1. Y4TlTe2 [Cmcm]: ML-r²SCAN, quasi-harmonic to first order mean linear thermal expansion coefficient at 300 K from r2SCAN 12 10⁻⁶/K
2. AgLi2P [F-43m, #216]: ML-r²SCAN+rVV10, quasi-harmonic to first order mean linear thermal expansion coefficient at 300 K from r2SCAN 27 10⁻⁶/K
3. PtTe [P6_3/mmc, #194]: ML-r2SCAN mean linear CTE at 300 K 13 10⁻⁶/K
4. CoNb3N [Cmcm, #63]: ML-r²SCAN, quasi-harmonic to first order mean linear thermal expansion coefficient at 300 K from r2SCAN 6 10⁻⁶/K
5. lithium thulium oxide [I4_1/amd, #141]: ML-r2SCAN mean linear CTE at 300 K 15 10⁻⁶/K
6. TiAl7GaC7 [R-3m]: ML-r2SCAN mean linear CTE at 300 K 7 10⁻⁶/K
7. Ba2LuO3Br [P4/nmm]: ML-r²SCAN, quasi-harmonic to first order mean linear thermal expansion coefficient at 300 K from r2SCAN 14 10⁻⁶/K
8. Rh2SiO5 [Pnnm]: ML-r²SCAN, quasi-harmonic to first order mean linear thermal expansion coefficient at 300 K from r2SCAN 4 10⁻⁶/K
9. Ni10Ga5Ti3La2 [Fm-3m, #225]: ML-r2SCAN mean linear CTE at 300 K 13 10⁻⁶/K
10. CuSrC [P4/mmm, #123]: ML-r²SCAN, quasi-harmonic to first order mean linear thermal expansion coefficient at 300 K from r2SCAN 12 10⁻⁶/K
11. Ni3Mg [P-6m2, #187]: ML-r2SCAN mean linear CTE at 300 K 13 10⁻⁶/K
12. AgCaAs [P6_3/mmc, #194]: ML-r²SCAN, quasi-harmonic to first order mean linear thermal expansion coefficient at 300 K from r2SCAN 18 10⁻⁶/K
13. Ni6As [P4/mmm, #123]: ML-r²SCAN, quasi-harmonic to first order mean linear thermal expansion coefficient at 300 K from r2SCAN 13 10⁻⁶/K
14. V4AuGaC2 [P-6m2]: ML-r²SCAN, quasi-harmonic to first order mean linear thermal expansion coefficient at 300 K from r2SCAN 8 10⁻⁶/K
15. PbZr3O7 [P21/m]: ML-r2SCAN mean linear CTE at 300 K 6 10⁻⁶/K
16. CsB2Ag12 [P6/m, #175]: ML-r²SCAN, quasi-harmonic to first order mean linear thermal expansion coefficient at 300 K from r2SCAN 22 10⁻⁶/K